{"compound": "crystalline Ta₃Mo on an amorphous HfO₂ substrate, with 2 interfacial O atoms per nm²", "method": "ML-r²SCAN", "remark": "a learned potential made the glass; this method failed a lab check", "effective work function of the metal on the dielectric [eV]": 3.83}
{"compound": "MnTe₂Zn", "space_group": "Cm, no. 8", "system": "antisite zinc on the manganese sublattice, defect formation energy minimized over growth conditions", "method": "ML-r2SCAN+rVV10 with HSE06 band edges", "remark": "further charges may be stable", "defect formation energy with EF halfway between the VBM and CBM [eV]": 0.04}
{"compound": "Ag₆Ga₈Sn", "space_group": "R3̄, no. 148", "system": "(101̄4) surface plane", "method": "an ML model of the study of adsorption in HSE06+D4 (starting from r2SCAN's structures)", "HSE06+D4 adsorption energy of hydrogen [eV]": 0.12}
{"compound": "Sc4CS3", "space_group": "C2/m", "method": "ML-r²SCAN", "intrinsic resistivity at 300 K [μΩ-cm]": 24.0}
{"compound": "CoZn13 on Si(111)", "method": "ML-r2SCAN with HSE06 band edges", "remark": "this method failed a lab check", "electron Schottky barrier [eV]": 0.60}
{"compound": "CoNbO₆Ti", "space_group": "P4₂nm, no. 102", "system": "(110) surface plane, from the bulk band edges", "method": "ML-r2SCAN+U", "ionisation energy [eV]": 7.48}
{"compound": "amorphous Ge33As39Te23Ga5", "method": "ML-r2SCAN with HSE06's shift", "remark": "a learned potential made the glass; this method failed a lab check", "predicted Eg (Tauc) [eV]": 0.49}
{"compound": "Ga₁₉Se₂₄Si₈Te₄₉ glass", "method": "an ML model of a learned potential", "volumetric mass density [g/cm3]": 4.83}